At the ML-r2SCAN level, Ag3Bi3HfS8 [R-3m, rhombohedral] shows an electron effective mass of 0.37 m_e.

At the ML-PBEsol level, Co4Si7Au [P-43m, cubic] shows a room-temperature resistivity of 13.0 μΩ-cm.